Properties predicted by machine learning for materials that may not exist.

crystal & symmetry & case & method & remark & E(−/0) - E_VBM [eV] \\
\hline
Mg2Ge & Fm-3m & Co on Mg's site & ML-r2SCAN with HSE06 band edges & further charges may be stable & 0.29 \\